ML-r2SCAN+rVV10 and r2SCAN gives CsScZnSe3 [Cmcm] an intensity of the strongest IR band of 579 km/mol.

ML-DFT-r2SCAN predicts that Cu2NF [Pna21] has an intensity of the strongest IR band of 223 km/mol.

ML-r2SCAN and HSE06 predicts that SrTi(BO3)2 [R-3] has an intensity of the strongest IR band of 8012 km/mol.

ML-r2SCAN+rVV10 and r2SCAN gives SrCaIn2Te4O [R3m] an intensity of the strongest IR band of 1136 km/mol.

ML-r2SCAN+U and HSE06 gives Lu2Mn2O5 [P-3m1] an intensity of the strongest IR band of 2795 km/mol.

ML-r2SCAN+U+rVV10 and HSE06 predicts that TlCl3 [P312] has an intensity of the strongest IR band of 181 km/mol.

ML-r2SCAN+U and HSE06 gives Li3Ga4Fe2Bi2O14 [P-1] an intensity of the strongest IR band of 2316 km/mol.

ML-DFT-r2SCAN gives Ca2ScGaO5 [Imma] an intensity of the strongest IR band of 1075 km/mol.